crystal, symmetry, functional, elastic tensor component C66 [GPa]
Pd2CuSe, I4/mcm, ML-DFT (r2SCAN), 29
Sr10Ge10O, Immm, ML-DFT (r2SCAN), 34
MnCu4GePtAu6, Cmmm, ML-DFT (r2SCAN), 34
Sc5TiPd4, P4/mmm, ML-DFT (r2SCAN), 44
ZnCuPd5, P4/mbm, ML-DFT (r2SCAN), 54
La2TeO6, P21, ML-DFT (r2SCAN), 49
C3H4KI3O4, C2/m, ML-r²SCAN+rVV10, 7
LaAuAg2Al, I-4m2, ML-DFT (r2SCAN), 14
SrLa2Si2, P4/mbm, ML-DFT (r2SCAN), 40
CrFe4Xe2F25, Pc, ML-r²SCAN+U+rVV10, 20
SmCo2Si2, P4/nmm, ML-DFT (r2SCAN), 78
ScCrV2O6, P1, ML-r²SCAN+U, 91
AgCrO4, Pnma, ML-r²SCAN+U, 16
NbMgAg, Pnma, ML-DFT (r2SCAN), 49
Sc3Si2Al, P4/mmm, ML-DFT (r2SCAN), 91
Sc2F2GeSiC, Cm, ML-DFT (r2SCAN), 37
Hf8Bi5Te, I-4, ML-r²SCAN+rVV10, 47
Mn6Ge2N, P-4m2, ML-DFT (r2SCAN), 59
PdSe, P42/m, ML-DFT (r2SCAN), 32
ZrPt3Al2, Pmmm, ML-DFT (r2SCAN), 88
Ag9AlS6, P1, ML-DFT (r2SCAN), 15
SrY3AlGa5Ag9, I41/amd, ML-DFT (r2SCAN), 31
La2Ni2Al, C2/c, ML-DFT (r2SCAN), 28
Al5SiTe2, I4/mmm, ML-r²SCAN+rVV10, 37